Predictions of a model fitted to DFT for materials that may not exist (not first-principles results):

| formula | symmetry | functional | electron effective mass [m₀] |
|---|---|---|---|
| SnSb2O7 | C2221 | ML-r²SCAN+rVV10 | 0.26 |